Estimates, from a fitted model

Columns: ML-estimated shear modulus G [GPa]; ML-estimated volume per atom [Å³/atom]; ML-estimated formation enthalpy [eV per atom]; ML-estimated bulk modulus [gigapascals]; ML-estimated characteristic Debye temperature [K]
SmNiGe2: 51, 18.0, -0.76, 100, 340
Y4Si3: 46.9, 24, -0.85, 79, 370
Zr3Si2C5: 119, 12.3, -0.60, 180, 640
Ru0.96Fe0.04 [P63/mmc, No. 194]: 185, 13.6, 0.01, 310, 530
B2O7Pr2Sr: 49.1, 12.9, -3.39, 110, 430
PdCu15: 49.2, 11.9, -0.03, 150, 340
LiYb3Cl10: 13.5, 24, -2.44, 28, 210
KBaF3: 19.4, 20, -3.67, 40, 280
Mn3Al2Ge3O12: 85, 10.4, -2.44, 170, 610
LaCo11Ti: 56, 13.2, -0.12, 140, 360
LiSc2AlGe2 [Pnma, No. 62]: 56, 17.8, -0.74, 80, 430
NbO(NO4): 24.3, 13.3, -1.42, 32, 340
AuOF [R-3m, No. 166]: 26.9, 13.7, -0.51, 67, 220
Na0.968Ca0.032Al0.99Mg0.01Si2O6: 85, 10.1, -3.17, 140, 770
KCrBr4: 6.9, 30, -1.36, 13, 140
Ba2NiB2O6: 39.5, 12.8, -2.75, 90, 390
HfMoFe: 71, 15.9, -0.20, 180, 320
NaPrSe2O8: 29.1, 13.7, -1.77, 66, 350
Si(TeS3)2: 9.8, 26, -0.24, 16, 190
Mg3Sb1.96Te0.04: 15.4, 26, -0.50, 39, 230
Sr3TaRh3Si2O14: 45.2, 13.1, -2.54, 110, 390
Ti3AlGa0.1N1.8: 119, 12.1, -1.37, 190, 690
MnAs4: 65, 18.6, -0.17, 80, 380
Bi0.25Ga0.75: 18.8, 23, -0.01, 44, 160
In0.8Al0.2As: 30.9, 27, -0.36, 62, 260
Li2HW4CO14: 27.9, 12.3, -2.06, 62, 310
NbSi [Fm-3m, No. 225]: 111, 15.4, -0.63, 190, 510
CCr3Sb [Cmcm, No. 63]: 74, 12.7, -0.09, 160, 410
Sc0.9Zr0.1Mo1.97: 56, 18.0, -0.07, 170, 350
LaB5.1765Ga0.9135 [Pm-3m]: 112, 11.3, -0.52, 160, 640
Sr2Cu2P2O: 45.3, 18.2, -1.30, 76, 320
Ti3Si2Pd: 91, 15.1, -0.79, 160, 490